Learned estimates of DFT results for known or invented materials (not calculations):

ML-r²SCAN+rVV10 predicts that the AuAl₂(111)/single-layer WSe₂ contact has an unrelaxed work of separation W_sep of 0.5 J/m2.